Estimated by a model fitted to DFT

Q: What does ML-estimated HSE06 give for the nearest-neighbour configuration of Fe on the Hf sublattice and Fe on the Hf sublattice in monoclinic HfO2 (remark: shallow levels aren't counted)?
A: The transition level above valence band (0/-1) is 1.2 eV.

Task: estimate the ML-estimated HSE06 result for Sn on Zn's site next to a vacancy of Zn in InGaZnO4 (P2/m) (an ordered alloy) (remark: shallow levels aren't counted).
Answer: thermodynamic charge transition level (+1/0) from the valence band 0.62 eV

Task: estimate the ML-estimated HSE06 result for the Al_C-B_Si complex in 3C-SiC (remark: shallow levels aren't counted).
Answer: 0/-1 ionization level above the VBM 1.58 eV

Task: estimate the ML-HSE06 result for a complex of C occupying one N site and one N atom in an interstitial position at nearest-neighbour separation in wurtzite AlN (remark: shallow levels aren't counted).
Answer: transition level for +1/0 relative to the VBM 1.75 eV

Q: What does surrogate HSE06 give for Se substituting for O beside Ni at a Ge site in alpha-quartz GeO2 (P3121) (remark: shallow levels aren't counted)?
A: The location of ε(-1/-2) above the valence band edge is 3.88 eV.

Task: estimate the estimated HSE06 result for a Na interstitial beside a N atom occupying an O site in corundum (Al2O3) (remark: shallow levels aren't counted).
Answer: E(+2/+1) − E_VBM 0.97 eV

Q: What does ML-predicted HSE06 give for the K_i-N_i pair in wurtzite GaN (P63mc) (remark: shallow levels aren't counted)?
A: The thermodynamic charge transition level (+2/+1) from the valence band is 1.16 eV.